{"compound": "crystalline Rh₃Ir on a-ZrO₂, with 2 O/nm² at the interface", "method": "ML-r²SCAN", "remark": "a learned potential made the glass", "work per unit area to separate the interface without relaxation [J/m²]": 1.77}
{"compound": "Na4Al3Sn3HO12", "space_group": "P-43n", "method": "ML-HSE06", "estimated bandgap [eV]": 4.48}
{"compound": "Co3Mn on amorphous ZrO2 with 4.5 O/nm² between them", "method": "ML-r²SCAN", "remark": "a learned potential made the glass", "work per unit area to separate the interface without relaxation [J/m²]": 2.70}
{"compound": "amorphous Nb₂O₅-ZrO₂ (27.6 mol% ZrO₂, balance Nb₂O₅)", "method": "ML-r2SCAN with HSE06's shift", "remark": "a learned potential made the glass; this method failed a lab check", "estimated optical band gap Eg from the Tauc plot [eV]": 4.19}
{"compound": "amorphous Si₀.₆₆Ta₀.₃₄OxNy (N/(N+O) = 0.5)", "method": "ML-r²SCAN", "remark": "a learned potential made the glass", "dielectric constant κ (static)": 10.8}
{"compound": "Sc₉In₆Pd₆Ru₄Rh₂", "space_group": "I4/mmm, No. 139", "method": "ML-r2SCAN, quasi-harmonic to first order", "mean linear thermal expansion coefficient at room temperature from r2SCAN [ppm/K]": 10.5}
{"compound": "LaNiSb", "space_group": "F4̄3m, No. 216", "method": "ML-r²SCAN", "static k value": 25.0}
{"compound": "Ba5P4", "space_group": "Pnma", "method": "ML-r2SCAN+rVV10", "average electron effective mass [m₀]": 1.86}